These calculated values have been blurred a little, so none is exact

approximate HSE06 run on monoclinic HfO2, Sc dopant on a Hf site paired with an interstitial Cu atom finished: E(0/2−) - E_VBM = 5.02 eV